Machine-learning estimates, not calculations

Formula, Functional, Remark, Result
orthorhombic InGaN2(010) [wurtzite (10-10)] covered by tetragonal GeO2(110), ML-estimated r2SCAN+rVV10, -, work of interfacial separation 0.92 J/m²
chalcopyrite CaGeN2(001) covered by monoclinic Ni3Sn4(100), ML-estimated r2SCAN+rVV10, this method failed a lab check: work of separation, work of interfacial separation 1.97 J/m²
hexagonal InGaO3(0001) covered by tetragonal SrGa4(101), ML-estimated r2SCAN+rVV10, this method failed a lab check: work of separation, work of interfacial separation 2.05 J/m²
orthorhombic BeSiN2(010) covered by orthorhombic SrSn(010), ML-estimated r2SCAN+rVV10, this method failed a lab check: work of separation, work of interfacial separation 1.41 J/m²
trigonal MgI2(01-11) covered by orthorhombic BiTi8O7(010), ML-estimated r2SCAN+rVV10, this method failed a lab check: work of separation, work of interfacial separation 0.65 J/m²
R-3m KSmS2(10-14) on P-4m2 InGaP2(112) [zincblende (110)], ML-estimated r2SCAN+rVV10, -, work of interfacial separation 0.57 J/m²
ilmenite-structured MgTiO3(10−14) covered by Sr(001), ML-estimated r2SCAN+rVV10, this method failed a lab check: a work of adhesion's change between two substrates, work of separation (WoS) 0.99 J/m²
monoclinic Pd7Se2(100) covered by cubic HfB12(111), ML-estimated r2SCAN+rVV10, -, work of interfacial separation 3.55 J/m²
tetragonal V8N(100) covered by NaCl-type HgPo(100), ML-estimated r2SCAN+rVV10, -, work of interfacial separation 2.85 J/m²
F-43m BN(110) on P4/ncc Sr3SiO5(101), ML-estimated r2SCAN+rVV10, -, work of interfacial separation 1.51 J/m²
tetragonal CuMnAs(001) covered by tetragonal Nb3Si2(111), ML-estimated r2SCAN+rVV10, -, work of interfacial separation 3.52 J/m²
cubic GaAs(111)B covered by tetragonal Pt2Si(101), ML-estimated r2SCAN+rVV10, this method failed a lab check: work of separation, work of interfacial separation 2.13 J/m²
palmierite-type Ba3V2O8(01-15) covered by orthorhombic Zr3AlN(010), ML-estimated r2SCAN+rVV10, this method failed a lab check: work of separation, work of interfacial separation 1.81 J/m²
tetragonal PaAs2(001) covered by orthorhombic Pd3Te2(021), ML-estimated r2SCAN+rVV10, -, work of interfacial separation 1.48 J/m²
Pm-3m TmIn3(111) on Fm-3m CaF2(111), ML-estimated r2SCAN+rVV10, this method failed a lab check: work of separation, work of interfacial separation 0.61 J/m²
Fm-3m Co(111) on I4/mmm Ba2ZnN2(001), ML-estimated r2SCAN+rVV10, this method failed a lab check: work of separation, work of interfacial separation 1.01 J/m²
stannite-type Cu2CdGeTe4(110) covered by cubic ScSb(100), ML-estimated r2SCAN+rVV10, this method failed a lab check: work of separation, work of interfacial separation 0.66 J/m²
cubic Xe(111) covered by cubic C(100), ML-estimated r2SCAN+rVV10, -, work of interfacial separation 0.53 J/m²
rhombohedral AgScO2(0001) covered by tetragonal Mo5Ge3(101), ML-estimated r2SCAN+rVV10, this method failed a lab check: work of separation, work of interfacial separation 2.58 J/m²
cubic InP(100) covered by L12 ThRh3(100), ML-estimated r2SCAN+rVV10, this method failed a lab check: work of separation, work of interfacial separation 4.92 J/m²
I41/amd Sn(110) on Cc Cu2SnS3(010), ML-estimated r2SCAN+rVV10, this method failed a lab check: work of separation, work of interfacial separation 1.04 J/m²
hexagonal close-packed Os(10-11) covered by hexagonal WC(11-20), ML-estimated r2SCAN+rVV10, -, work of interfacial separation 6.44 J/m²
B2 NdHg(100) covered by orthorhombic ScSi(001), ML-estimated r2SCAN+rVV10, -, work of interfacial separation 2.19 J/m²
I4/mmm Pt2Si(112) on Pnma Sb2S3(100), ML-estimated r2SCAN+rVV10, this method failed a lab check: work of separation, work of interfacial separation 0.87 J/m²